These calculated values have been blurred a little, so none is exact

[approximate HSE06] baddeleyite-type HfO2, complex of Y at a Hf site and Y replacing a Hf atom: complex binding energy with E_F at the conduction band's bottom = 0.09 eV